ML-r2SCAN+U and HSE06 gives Mn2CGe4O12 [P4/nbm] a highest longitudinal-optic (LO) polar mode frequency of 1255 cm^-1. ML-r2SCAN predicts that Na3ScAl2O6 [R3] has a highest longitudinal-optic (LO) polar mode frequency of 830 cm^-1. ML-r2SCAN gives ScGa2ZrO6 [R3] a highest longitudinal-optic (LO) polar mode frequency of 699 cm^-1. ML-r2SCAN and r2SCAN+rVV10 gives Sc4Zr2Li2TeSe10 [P-3m1] a highest longitudinal-optic (LO) polar mode frequency of 326 cm^-1. ML-r2SCAN gives LiO [I4/mmm] a highest longitudinal-optic (LO) polar mode frequency of 825 cm^-1. ML-r2SCAN predicts that AgAuF4 (silver tetrafluoroaurate) [I4/mcm] has a highest longitudinal-optic (LO) polar mode frequency of 584 cm^-1. ML-r2SCAN and r2SCAN+rVV10 gives H4AuBrNO [I-4m2] a highest longitudinal-optic (LO) polar mode frequency of 3382 cm^-1. ML-r2SCAN gives MgAu2S4O16 [Fdd2] a highest longitudinal-optic (LO) polar mode frequency of 1332 cm^-1. ML-r2SCAN and r2SCAN+rVV10 predicts that GeO [Pca21] has a highest longitudinal-optic (LO) polar mode frequency of 668 cm^-1. ML-r2SCAN predicts that lambda-neodymium orthoborate has a highest longitudinal-optic (LO) polar mode frequency of 1424 cm^-1. ML-r2SCAN and r2SCAN+rVV10 gives Zr6SiBr12 [R-3] a highest longitudinal-optic (LO) polar mode frequency of 392 cm^-1. ML-r2SCAN predicts that Cu2PInO4 [P-3m1] has a highest longitudinal-optic (LO) polar mode frequency of 1068 cm^-1. ML-r2SCAN and HSE06 gives SnGa2Be2O7 [Pmc2_1] a highest longitudinal-optic (LO) polar mode frequency of 1016 cm^-1. ML-r2SCAN gives InZn2SbO6 [R3] a highest longitudinal-optic (LO) polar mode frequency of 709 cm^-1. ML-r2SCAN+rVV10 and r2SCAN gives Mg3Be6Co2Te4Se8 [I-4] a highest longitudinal-optic (LO) polar mode frequency of 513 cm^-1. ML-r2SCAN+rVV10 and r2SCAN gives Fr8Ge8As7N [P6_3mc] a highest longitudinal-optic (LO) polar mode frequency of 586 cm^-1. ML-r2SCAN predicts that LuSeO3Cl [Pnma] has a highest longitudinal-optic (LO) polar mode frequency of 900 cm^-1. ML-r2SCAN+rVV10 and r2SCAN predicts that CaYKTe3 [Cmcm] has a highest longitudinal-optic (LO) polar mode frequency of 224 cm^-1. ML-r2SCAN and HSE06 gives IrY2Na3S2O10 [Cc] a highest longitudinal-optic (LO) polar mode frequency of 1099 cm^-1. ML-r2SCAN gives GaHf2Ca3PO7 [C2/m] a highest longitudinal-optic (LO) polar mode frequency of 712 cm^-1. ML-r2SCAN and r2SCAN+rVV10 gives YMg2Te2Au3S6 [P2_1] a highest longitudinal-optic (LO) polar mode frequency of 387 cm^-1. ML-r2SCAN predicts that Al7BN8 [Cm] has a highest longitudinal-optic (LO) polar mode frequency of 964 cm^-1. ML-r2SCAN and r2SCAN+rVV10 predicts that GeAsGa [P2_1] has a highest longitudinal-optic (LO) polar mode frequency of 293 cm^-1. ML-r2SCAN and HSE06 predicts that Rb3Si3Ag2F19 [P-4] has a highest longitudinal-optic (LO) polar mode frequency of 865 cm^-1.